Calculated results with some random noise added

approximate HSE06 hybrid DFT run on baddeleyite-type HfO₂, nearest-neighbor Y_Hf–Cuᵢ pair finished: complex binding energy for (Y_Hf–Cuᵢ)⁺¹ from Y_Hf⁻¹ + Cuᵢ⁺² (energy released on pairing) = 0.23 eV